ordered TlAl0.5Ga0.5S2, ML-estimated band gap: 2.02 eV (RT)